ML estimates for materials that may not exist (not simulated directly)

[ML-r2SCAN meta-GGA] CaCu5-type NdIr5, Ir/Nd site exchange, charge: 0: energy to exchange two nearby atoms = 4.45 eV
[ML-r2SCAN meta-GGA] Zr7NbN8 (Fm-3m, #225), Nb/Zr site exchange, charge: 0: energy to exchange two nearby atoms = -0.02 eV
[ML-r2SCAN meta-GGA] ZnIn2O4 (zinc indate) (P2_1/c, #14), Zn/In site exchange, charge: 0: energy to exchange two nearby atoms = 0.70 eV
[ML-r2SCAN meta-GGA] TbPt2Si2 (I4/mmm, #139), Pt/Tb site exchange, charge: 0: energy to exchange two nearby atoms = 4.87 eV
[ML-r2SCAN meta-GGA] GdRh5 (P6/mmm, #191), Rh/Gd site exchange, charge: 0: energy to exchange two nearby atoms = 2.92 eV
[ML-r2SCAN meta-GGA] Mn2MgO3 (Pmmn), Mn and Mg on each other's sites, charge: 0: energy to exchange two nearby atoms = 0.66 eV
[ML-r2SCAN meta-GGA] Rb4AgRu4AuO3 (P-1, #2), Rb/Au site exchange, charge: 0: energy to exchange two nearby atoms = 2.31 eV
[ML-r2SCAN meta-GGA] YPd4B4 (P42/n), B and Pd on each other's sites, charge: 0: energy to exchange two nearby atoms = 2.69 eV